Output of a DFT surrogate for possibly hypothetical materials:

NbNi3 on GaN(000-1) was studied in ML-r2SCAN with HSE06 band edges (remark: this method failed a lab check), where its barrier height Φ_Bn equals 1.0 eV.

LaNi3 deposited on BAs(001) was studied in ML-r2SCAN with HSE06 band edges (remark: this method failed a lab check), where its barrier height Φ_Bn equals 1.2 eV.

Within ML-r2SCAN with HSE06 band edges, TaPt3 deposited on Si(111), with interfacial Sb (remark: this method failed a lab check) is found to have a barrier height Φ_Bn of 0.5 eV.

HfGe deposited on H-terminated diamond(110) was studied in ML-r2SCAN with HSE06 band edges (remark: this method failed a lab check), where its barrier height Φ_Bn equals 4.8 eV.

ErZn12 deposited on ZnO(0001) was studied in ML-r2SCAN with HSE06 band edges (remark: this method failed a lab check; 4f levels left out), where its barrier height Φ_Bn equals -0.6 eV.

Within ML-r2SCAN with HSE06 band edges, CaBi2 deposited on GaP(001) (remark: this method failed a lab check) is found to have a barrier height Φ_Bn of 1.0 eV.

Within ML-r2SCAN with HSE06 band edges, HfRh3 deposited on 4H-SiC(000-1) (remark: this method failed a lab check) is found to have a barrier height Φ_Bn of 1.3 eV.

Within ML-r2SCAN with HSE06 band edges, NiGa deposited on Ga2AsP(110) (remark: this method failed a lab check) is found to have a barrier height Φ_Bn of 1.1 eV.

Within ML-r2SCAN with HSE06 band edges, Hf3Si2 deposited on c-BN(001) (remark: this method failed a lab check) is found to have a barrier height Φ_Bn of 3.1 eV.

HfIr3 on AlP(001) was studied in ML-r2SCAN with HSE06 band edges (remark: this method failed a lab check), where its barrier height Φ_Bn equals 0.6 eV.

Within ML-r2SCAN with HSE06 band edges, NbSn2 deposited on Cd2SeTe(001) (remark: this method failed a lab check) is found to have a barrier height Φ_Bn of 0.1 eV.

Zr3In deposited on GaN(10-10) was studied in ML-r2SCAN with HSE06 band edges (remark: this method failed a lab check), where its barrier height Φ_Bn equals 0.7 eV.

Within ML-r2SCAN with HSE06 band edges, Be5Au deposited on CdS(10-10) (remark: this method failed a lab check) is found to have a barrier height Φ_Bn of 0.0 eV.

HfGa3 on O-terminated diamond(111) was studied in ML-r2SCAN with HSE06 band edges (remark: this method failed a lab check), where its barrier height Φ_Bn equals 3.5 eV.

ZrGe deposited on GaN(000-1) was studied in ML-r2SCAN with HSE06 band edges (remark: this method failed a lab check), where its barrier height Φ_Bn equals 0.5 eV.

Within ML-r2SCAN with HSE06 band edges, Ta2B deposited on InP(110) (remark: this method failed a lab check) is found to have a barrier height Φ_Bn of 0.3 eV.

Ta on AlN(10-10) was studied in ML-r2SCAN with HSE06 band edges (remark: this method failed a lab check), where its barrier height Φ_Bn equals 2.5 eV.

SrSi deposited on GaN(000-1) was studied in ML-r2SCAN with HSE06 band edges (remark: this method failed a lab check), where its barrier height Φ_Bn equals 1.3 eV.

LaPb3 on SiGe(110) was studied in ML-r2SCAN with HSE06 band edges (remark: this method failed a lab check), where its barrier height Φ_Bn equals 0.7 eV.

Within ML-r2SCAN with HSE06 band edges, Hf2Si deposited on AlGaN2(0001) (remark: this method failed a lab check) is found to have a barrier height Φ_Bn of 0.8 eV.

Within ML-r2SCAN with HSE06 band edges, RhGe deposited on α-Ga2O3(11-20) (remark: this method failed a lab check) is found to have a barrier height Φ_Bn of 0.8 eV.

Within ML-r2SCAN with HSE06 band edges, LaSe deposited on Si(001), with interfacial Sn (remark: this method failed a lab check) is found to have a barrier height Φ_Bn of 0.5 eV.

Ni3B deposited on GaAs(110) was studied in ML-r2SCAN with HSE06 band edges (remark: this method failed a lab check), where its barrier height Φ_Bn equals 0.6 eV.

ScPd deposited on 6H-SiC(0001) was studied in ML-r2SCAN with HSE06 band edges (remark: this method failed a lab check), where its barrier height Φ_Bn equals 1.1 eV.

Within ML-r2SCAN with HSE06 band edges, Pt3Pb on diamond(110) (remark: this method failed a lab check) is found to have a barrier height Φ_Bn of 4.0 eV.

Within ML-r2SCAN with HSE06 band edges, Nb3Ga2 deposited on Si(111), with interfacial Zn (remark: this method failed a lab check) is found to have a barrier height Φ_Bn of 0.5 eV.

Within ML-r2SCAN with HSE06 band edges, Ti3Pd5 deposited on Si(110), with interfacial Se (remark: this method failed a lab check) is found to have a barrier height Φ_Bn of 0.4 eV.

Within ML-r2SCAN with HSE06 band edges, CuAl2 deposited on Si(001), with interfacial Pt (remark: this method failed a lab check) is found to have a barrier height Φ_Bn of 0.5 eV.

CoGa3 deposited on Si(001), with interfacial Ir was studied in ML-r2SCAN with HSE06 band edges (remark: this method failed a lab check), where its barrier height Φ_Bn equals 0.5 eV.

Hf5Si3 deposited on CdZnTe2(110) was studied in ML-r2SCAN with HSE06 band edges (remark: this method failed a lab check), where its barrier height Φ_Bn equals 0.4 eV.

Pd5B2 on 6H-SiC(000-1) was studied in ML-r2SCAN with HSE06 band edges (remark: this method failed a lab check), where its barrier height Φ_Bn equals 1.0 eV.

Ni3Al deposited on c-BN(001) was studied in ML-r2SCAN with HSE06 band edges (remark: this method failed a lab check), where its barrier height Φ_Bn equals 3.4 eV.